Estimates for ideal, clean interfaces

cubic LaCd (110)/monoclinic Pt5Se4 (001) interface; ML-estimated r2SCAN+rVV10; separation work: 2.36 J/m²
ζ-Fe2N-type V2C (010)/cubic CsPbCl3 (110) interface; ML-estimated r2SCAN+rVV10 (remark: this method failed a lab check: work of separation); separation work: 1.77 J/m²
Fd-3m PrPt2(100) on I-42m Cu2CdSiTe4(001); ML-estimated r2SCAN+rVV10 (remark: this method failed a lab check: work of separation); separation work: 1.71 J/m²
I4/mmm TiGa3(112) on R-3m NaInSe2(10-14); ML-estimated r2SCAN+rVV10 (remark: this method failed a lab check: work of separation); separation work: 0.76 J/m²